Estimated by a model fitted to DFT

Interstitial Na next to the As_O substitutional defect in α-quartz SiO2 was studied in ML-estimated HSE06 (remark: shallow levels aren't counted), where its transition level above valence band (+3/+2) equals 0.61 eV.
Within estimated HSE06, a nearest-neighbor pair of Mo on the Hf site and a Li atom occupying a Hf site in polar orthorhombic HfO2 (remark: shallow levels aren't counted) is found to have a ε(+2/+1) referenced to the valence band edge of 0.86 eV.
The As-on-N substitution and interstitial Cr side by side in beta-Si3N4 in P63/m was studied in estimated HSE06, where its binding energy when E_F lies at mid-gap equals 0.71 eV.
Phosphorus in place of one gallium atom paired with a vacancy on the arsenic site in zinc-blende GaAs was studied in ML-predicted HSE06, where its binding energy (positive if they attract) (between neutral defects) equals 1.64 eV.
Within surrogate r2SCAN, I(C) diffusing via V(C), q = 0 in SiC (3C) is found to have an activation energy for migration of 4.71 eV.
Within ML-estimated HSE06, Hf on Ga's site next to Ti on Zn's site in InGaZnO4 in P2/m (an ordered alloy) is found to have a neutral-state association energy of -0.44 eV.
Ru atom at an interstitial site carrying total charge +1 in LiTaO3 in R3c (rhombohedral) was studied in surrogate HSE06, where its energy barrier for diffusion (excluding formation) equals 1.93 eV.
Within estimated HSE06, a nearest-neighbor pair of a S_O substitution and C substituting for O in sapphire (Al2O3) is found to have a charge-conserving binding energy for C_O(+1) + S_O(0) → C_O–S_O(+1) of 1.62 eV.
Within ML-estimated HSE06, the Ag_Ge-Sc_Ge pair in quartz-type GeO2 (remark: shallow levels aren't counted) is found to have a transition level above valence band (+1/0) of 0.96 eV.
Within surrogate HSE06, the F_N-Nb_B complex in cubic BN is found to have a binding energy (positive if they attract) (F_N(+1) + Nb_B(0) → F_N–Nb_B(+1)) of 2.49 eV.
Within ML-HSE06, arsenic on the gallium site paired with substitutional silicon on the oxygen sublattice in β-Ga2O3 (remark: shallow levels aren't counted) is found to have a transition level above valence band (+2/+1) of 2.45 eV.
Ca occupying one In site and the K-on-In substitution side by side in bixbyite In2O3 in Ia-3 was studied in ML-estimated HSE06, where its charge-conserving binding energy for Ca_In(0) + K_In(+1) → Ca_In–K_In(+1) equals 1.33 eV.
The C_N-K_i pair in wurtzite GaN was studied in estimated HSE06, where its fixed-charge binding energy (q = 0) equals 0.67 eV.
The Al vacancy paired with a N atom at an interstitial site in wurtzite AlN in P63mc was studied in surrogate HSE06, where its binding energy of the complex formed via v_Al(+1) + N_i(+1) → v_Al–N_i(+2) equals 3.84 eV.
Within estimated r2SCAN, vacancy-mediated F_O (V_O partner), q = +1 in bixbyite Sc2O3 is found to have a migration enthalpy of 2.22 eV.
A K atom at an interstitial site beside Ga at a Si site in silicon was studied in surrogate HSE06, where its binding energy of the 0 complex equals 0.6 eV.
A complex of barium at an indium site and an extra, interstitial hydrogen atom in zinc-blende InP was studied in ML-estimated HSE06, where its complex binding energy for total charge 0 equals 0.89 eV.
One Al atom in place of a host W atom as a nearest neighbour of the Mo-on-W substitution in bulk 2H-WS2 was studied in ML-predicted HSE06 (remark: shallow levels aren't counted), where its ε(-1/-2) referenced to the valence band edge equals 0.54 eV.
Within surrogate r2SCAN, F_i(+1) in WSe2 (bulk 2H) is found to have a diffusion barrier of 1.46 eV.
The -1 state of interstitial Au atoms in ZnSe (zinc-blende) was studied in estimated HSE06, where its diffusion barrier equals 0.77 eV.
Within ML-estimated HSE06, the C_Mo-Zn_Mo pair in 2H-MoS2 in P63/mmc is found to have an energy lowering upon pairing, C_Mo(-1) + Zn_Mo(-1) → C_Mo–Zn_Mo(-2) of 0.68 eV.
An I_O substitution beside a beryllium atom occupying a zinc site in wurtzite ZnO was studied in estimated HSE06, where its fixed-charge binding energy (q = +3) equals 0.89 eV.
Within ML-estimated HSE06, Al at a site normally held by Cd adjacent to one Y atom in place of a host Cd atom in zinc-blende CdTe is found to have a neutral complex dissociation energy of -0.22 eV.
Within ML-predicted HSE06, the As_C-Cu_i pair in diamond (C) is found to have a binding energy at E_F = the valence band's top of -1.3 eV.
The 1NN complex of a single F atom replacing O with Na at an interstitial site in HfZrO4 in Pc (an ordered alloy) was studied in ML-predicted HSE06, where its binding energy (positive if they attract) (Fermi level at the host's own trapped hole's level) equals -0.12 eV.
An O interstitial beside C substituting for O in hexagonal La2O3 was studied in ML-predicted HSE06 (remark: shallow levels aren't counted), where its transition level above valence band (-2/-4) equals 4.02 eV.
The Sb_Si-V_N complex in Si2N2O in Cmc21 was studied in surrogate HSE06, where its binding energy (positive if they attract) (Sb_Si(-1) + v_N(-1) → Sb_Si–v_N(-2)) equals 1.9 eV.
A nearest-neighbor pair of a sodium interstitial and a missing germanium atom in zinc-blende SiGe in F-43m (an ordered alloy) was studied in ML-predicted HSE06, where its binding energy (positive if they attract) (v_Ge(-3) + Na_i(+1) → v_Ge–Na_i(-2)) equals 1.76 eV.
The Ni-on-Ti substitution paired with N substituting for O at nearest-neighbour distance in rutile (TiO2) was studied in estimated HSE06, where its binding energy for all-neutral constituents equals 1.96 eV.
Within ML-predicted HSE06, substitutional Si on the Zr sublattice beside substitutional Re on the Zr sublattice in monoclinic ZrO2 in P21/c is found to have a binding energy of the complex formed via Re_Zr(+3) + Si_Zr(+1) → Re_Zr–Si_Zr(+4) of 0.09 eV.
Interstitially diffusing Mn, q = 0 in HfSiO4 in I41/amd (zircon-type) was studied in ML-predicted r2SCAN, where its long-range migration barrier equals 0.49 eV.
The Fe_i-N_i pair in zinc-blende ZnS was studied in ML-HSE06 (remark: shallow levels aren't counted), where its +2/+1 ionization level above the VBM equals 0.22 eV.